- Rb2KCrH6 (Fm-3m), (331) surface: ML-r2SCAN+rVV10 γ_surf 0.43 J/m^2
- Cs3ErO3 (C2/m), (201) surface: ML-r2SCAN+rVV10 γ_surf 0.33 J/m^2
- Hf2NbGe2 (1 0 0) surface (P4/mbm): ML-r2SCAN+rVV10 γ_surf 2.44 J/m^2
- CsSc18Te21 (P-62m), (11-21) surface: ML-r2SCAN+rVV10 γ_surf 0.55 J/m^2
- Hg2Se5 (1 2 1) surface (I4/m): ML-r2SCAN+rVV10 γ_surf 0.34 J/m^2
- Ti4AlGeO8 (1 1 0) surface (P2_13): ML-r2SCAN γ_surf 1.05 J/m^2
- TaAu2 (1 0 1) surface (I4/mmm): ML-r2SCAN γ_surf 1.75 J/m^2
- SrLa2ZrO6 (10-14) surface (R3): ML-r2SCAN γ_surf 0.99 J/m^2